# ML estimates for real and hypothetical materials (not simulated directly)

ML-r2SCAN on a learned potential's paths gives V<sub>Cd</sub> migration in CdO<sub>2</sub>Cl<sub>2</sub> (space group C2/m) (ion charge: 3, path: the easiest) a migration energy of 0.72 eV.
ML-HSE06 on a learned potential's paths gives V<sub>O</sub> migration in Ni<sub>2</sub>Be<sub>15</sub>Mg<sub>3</sub>O<sub>20</sub> (space group P-1) (ion charge: -2, path: the easiest) a migration energy of 2.12 eV.
ML-HSE06 on a learned potential's paths predicts that V<sub>O</sub> migration in zinc sulfate (space group P2/c) (ion charge: -2, path: the easiest) has a migration energy of 0.75 eV.
ML-r2SCAN+U on a learned potential's paths gives migration of the barium vacancy in BaNiO2 (space group Cmcm) (ion charge: 2, path: the easiest) a migration energy of 1.60 eV.
ML-r2SCAN on a learned potential's paths predicts that La diffusing interstitially in La<sub>4</sub>C<sub>5</sub> (space group Pbam) (path: the easiest) has a migration energy of 0.98 eV.
ML-r2SCAN+rVV10 on a learned potential's paths gives Te diffusing interstitially in Be<sub>4</sub>HgTe<sub>5</sub> (space group I-4m2) (path: the easiest) a migration energy of 0.17 eV.
ML-r2SCAN on a learned potential's paths predicts that Mn diffusing interstitially in Mn<sub>8</sub>PtCo<sub>3</sub> (space group Pm-3m) (path: the easiest) has a migration energy of 0.57 eV.
ML-HSE06 on a learned potential's paths predicts that Br diffusing interstitially in copper(II) bromide (space group I4<sub>1</sub>/amd) (ion charge: -1, path: the easiest) has a migration energy of 0.28 eV.
ML-r2SCAN on a learned potential's paths predicts that N migration by the vacancy mechanism in Ta5N6 (space group P63/mcm) (path: the easiest) has a migration energy of 3.94 eV.
ML-r2SCAN on a learned potential's paths predicts that O diffusing interstitially in Zr<sub>6</sub>C<sub>3</sub>O<sub>2</sub> (space group C2/m) (path: the easiest) has a migration energy of 2.48 eV.
ML-r2SCAN on a learned potential's paths predicts that V<sub>Se</sub> migration in Mo<sub>3</sub>Se<sub>4</sub> (space group R-3) (path: the easiest) has a migration energy of 1.38 eV.
ML-HSE06 on a learned potential's paths predicts that Te diffusing interstitially in InTe<sub>3</sub> (space group P1) (path: the easiest) has a migration energy of 0.27 eV.